This document contains no calculations or measurements, only machine-learned estimates of what each named method would give. Some random noise has been added.

Question: For the interface between Ru(0001) and Ti-ended tetragonal perovskite-type PbTiO3(100) containing 0.80 ML of F (remark: not checked against measurements), what is the relaxed separation energy per unit area in estimated r2SCAN? Answer: 0.8 J/m².
In the estimated r2SCAN description of interstitial Zn at the Ge(001) face beneath a layer of Hf5Si3 (Mn5Si3 type) (remark: an idealized interface), the segregation energy (negative when the best interface site is more stable than a site inside the semiconductor) is -2.7 eV.
Note on N substituting for F next to a single O interstitial in fluorite CaF2: binding energy (neutral pair relative to its separate neutral parts, positive if bound) with estimated HSE06 is about 4.6 eV.
Q: What is the estimated HSE06 neutral-state binding energy for Si containing one vanadium atom in an interstitial position and a single Zn atom replacing Si as nearest neighbours? A: 2.52 eV.
Evaluating the defect-pair binding energy for Te substituting for O as a nearest neighbour of the Mn_i defect in Y2O3 (remark: all defects neutral) with estimated HSE06 gives 0.3 eV.
According to estimated r2SCAN, the interfacial dopant segregation energy for interstitial Zr in the interfacial region of LaZn (relaxed from COD 9008827)/Si(001) (remark: an idealized interface) equals -1.3 eV.
Modelling Cu(001) deposited over 8.0 Cl atoms per square nanometre on wurtzite-type ZnO(10-10) (remark: not checked against measurements) with estimated r2SCAN, one finds that the relaxed separation work is 0.1 J/m².
As for the Co_i defect adjacent to the B-on-Si substitution in SiGe (F-43m), the binding energy (cost of moving the two defects far apart, all species neutral) with estimated HSE06 comes out at about 1.05 eV.
In this work, the work of separation (relaxed, with the impurity staying on whichever surface gives the lower energy) for Pb(001) bonded to Ti-ended Ti2AlC(0001) (211 MAX structure) with C at a dose of 7.2e14 cm^-2 in between (remark: this method has passed no lab check, and failed one on pairs that react) at the estimated r2SCAN+rVV10 level is 1.6 J/m².
With estimated HSE06, the total neutral-cluster binding energy for the B2NV cluster in Si is 3.93 eV.
